ZrAl<sub>3</sub>/GaN(10-10) interface
functional: ML-r2SCAN meta-GGA
interface energy: 0.85 J/m²